| Formula | Space group | Case | Functional | Remark | Result |
|---|---|---|---|---|---|
| C12H10CdN6O3 | P-1 | - | ML-r²SCAN+rVV10 | - | electron effective mass m* 8.2 m₀ |
| CeS₂H₂Cl | P2₁/m | - | ML-DFT-r2SCAN | - | electron effective mass m* 32 m₀ |
| GaSb/In₀.₄₃₇₅Ga₀.₅₆₂₅As₀.₅Sb₀.₅ heterojunction (substrate: GaAs₀.₀₆₂₅Sb₀.₉₃₇₅(001)) | - | - | ML-HSE06 + SOC | this method failed a lab check | barrier height for holes going from GaSb to In₀.₄₃₇₅Ga₀.₅₆₂₅As₀.₅Sb₀.₅ 0.24 eV |
| Sc₂MgSiP₄ | I-4 | (120) slab | ML-DFT-r2SCAN | - | surface formation energy 0.87 J m-2 |
| Ir | Fm-3m | dilute-limit In incorporation | ML-DFT-r2SCAN | - | solution energy relative to the elemental solute 0.51 eV |
| chalcopyrite InCuTe₂ | - | In-site Co | ML-r²SCAN+rVV10 with HSE06 band edges | further charges may be stable | charge-state transition level (0/-1) referenced to the VBM 0.18 eV |
| Ba₂Au₂In₃ intermetallic | C2/m | - | ML-DFT-r2SCAN | - | ħω_p (r²SCAN) 3.78 eV |
| Zr₃Zn intermetallic | I4/mmm | (103) slab | ML-DFT-r2SCAN | - | workfunction 3.78 eV |
| hafnium titanium iridium antimonide HfTiIr₂Sb₂ | Pm | - | ML-DFT-r2SCAN | - | effective hole mass 0.73 m₀ |
| β-(InₓGa₁₋ₓ)₂O₃ (x = 0.125)/β-AlInₓGa₁₋ₓO₃ (x = 0.25) heterojunction (substrate: β-Ga₂O₃(010)) | - | - | an ML model of a dielectric-dependent hybrid + SOC | this method failed a lab check | barrier height for holes going from β-In₀.₂₅Ga₁.₇₅O₃ to β-AlIn₀.₂₅Ga₀.₇₅O₃ 0.04 eV |
| P₈H₁₃NO₃ | P-3m1 | - | ML-r²SCAN+rVV10 | - | electron effective mass m* 1.50 m₀ |
| Hf₂Al₂Ca₃SiO₁₂ | I4₁/acd | (110) slab, from the bulk band edges | ML-DFT-HSE06 | - | VBM depth below vacuum 7.26 eV |
| Tb2Nb7Al11Tc2 | Pmmm | - | ML-DFT-r2SCAN | - | formation energy per atom -0.42 eV atom⁻¹ |
| GaK₂GeSb₄ | P2₁ | - | ML-DFT-HSE06 | - | predicted E_g 0.94 eV |
| lead selenide PbSe | Pnma | (100) slab | ML-r²SCAN+D4 | - | VBM depth below vacuum 4.59 eV |
| PtSe₂ monolayer supported on Au(111) | - | - | ML-r²SCAN+rVV10 with HSE06 band edges | this method failed a lab check | n-type SBH 0.80 eV |
| indium oxide InO | I4/mmm | O-site N | ML-r²SCAN with HSE06 band edges | further charges may be stable | charge-state transition level (0/-1) referenced to the VBM 0.62 eV |
| Hg in the Pt matrix (T = 600 K) | - | - | ML-DFT-r2SCAN | - | Gibbs energy of GB segregation -0.34 eV |
| Co₂PtSn₄ intermetallic | R-3m | - | ML-r²SCAN+rVV10 | - | shear modulus μ 55 GPa |
| Ga₂BeSiN₄ | Pmn2₁ | (110) slab | ML-DFT-r2SCAN | - | VBM depth below vacuum 6.00 eV |
| Sc2InGa3F18 | Pc | - | ML-DFT-HSE06 | - | predicted E_g 7.70 eV |
| NiHfF6 | Fm-3m | - | ML-r²SCAN+U | - | bulk modulus 91 GPa |
| Mg7Cd16Zn8VSe32 | P1 | (010) surface | ML-r²SCAN+rVV10 | - | VBM depth below vacuum 5.03 eV |
| CaCo4Sb12 | Cm | - | ML-DFT-r2SCAN | - | predicted E_g 0.00 eV |
| Ba₂BiLu₂O₆Cl | P2₁/m | (010) slab, from the bulk band edges | ML-DFT-HSE06 | - | VBM depth below vacuum 5.61 eV |
| glassy lead-selenium-sulfur (18 at.% Pb, 45 at.% Se and 37 at.% S) | - | - | ML-r²SCAN+rVV10 | a learned potential made the glass | volumetric mass density 4.43 g cm⁻³ |
| ZrRuPd intermetallic | Imma | - | ML-DFT-r2SCAN | - | shear modulus μ 71 GPa |
| glassy Si₂₄.₂Nb₉.₄O₅₅.₁N₁₁.₃ | - | - | ML-r²SCAN+rVV10 | a learned potential made the glass | formation energy E_f -2.55 eV atom⁻¹ |
| Mg4Be7SiSe12 | P1 | - | ML-HSEsol | - | formation energy per atom -0.96 eV atom⁻¹ |
| titanium nickel arsenide Ti₈NiAs₂ | C2/m | - | ML-DFT-r2SCAN | - | predicted E_g 0.00 eV |
| amorphous S23Te27Sn50 | - | - | ML-r²SCAN+rVV10 | a learned potential made the glass | volumetric mass density 5.43 g cm⁻³ |
| junction between La₀.₅Y₀.₅LuO₃ and BiAl₀.₂₅Sc₀.₇₅O₃ on a (001) SrTiO₃ substrate | - | - | an ML model of a dielectric-dependent hybrid + SOC | this method failed a lab check | barrier height for electrons going from La₀.₅Y₀.₅LuO₃ to BiAl₀.₂₅Sc₀.₇₅O₃ -2.76 eV |